MnAuF9 (P-3)
functional: ML-HSE
estimated energy gap: 2.8 eV

SrZnIn (P63mc)
functional: ML-r²SCAN
bulk elastic modulus: 39 GPa

Mg2Zn5Ga4 (Immm)
functional: ML-r²SCAN
free-carrier plasma frequency: 6.6 eV

KBaFeIr3P4 (Pmm2)
functional: ML-r²SCAN
shear modulus μ: 42 GPa